# Output of a DFT surrogate for materials that may not exist

We ran ML-HSE06 + spin-orbit coupling on In0.0625Al0.6875Ga0.25N/InxAl1−xN (x = 0.375) grown on GaN(10−10) (remark: this method failed a lab check) and found that its conduction-band offset (second layer minus the first layer) is -0.88 eV.
We ran ML-HSE06 + spin-orbit coupling on In0.875Al0.125As0.125P0.875/Hg0.5625Zn0.25Mg0.1875S on InP(001) (remark: this method failed a lab check) and found that its conduction-band offset (second layer minus the first layer) is -0.58 eV.
When InxAl1−xP (x = 0.375)/AlxGa1−xAs (x = 0.8125) grown on GaAs(001) is calculated with ML-HSE06 + spin-orbit coupling (remark: this method failed a lab check), the conduction-band offset (second layer minus the first layer) is 0.19 eV.
We ran ML-HSE06 + spin-orbit coupling on InAs1−xPx (x = 0.9375)/Hg0.0625Cd0.9375S0.75Se0.25 grown on InP(001) (remark: this method failed a lab check) and found that its conduction-band offset (second layer minus the first layer) is -0.28 eV.
When ZnxCd1−xSe (x = 0.375)/Hg0.1875Cd0.5Mg0.3125S grown on InP(001) is calculated with ML-HSE06 + spin-orbit coupling (remark: this method failed a lab check), the conduction-band offset (second layer minus the first layer) is -0.01 eV.
We ran ML-HSE06 + spin-orbit coupling on CdTe/Cd0.6875Mg0.3125S0.25Te0.75 on Hg0.625Zn0.375Te(001) (remark: this method failed a lab check) and found that its conduction-band offset (second layer minus the first layer) is 0.00 eV.
We ran ML-HSE06 + spin-orbit coupling on Si1−xGex (x = 0.0625)/Si1−xGex (x = 0.03125) grown on Si0.1875Ge0.8125(001) (remark: this method failed a lab check) and found that its conduction-band offset (second layer minus the first layer) is -0.02 eV.
We ran ML-HSE06 + spin-orbit coupling on Si0.125Ge0.875/InP on InP(001) (remark: this method failed a lab check) and found that its conduction-band offset (second layer minus the first layer) is 0.14 eV.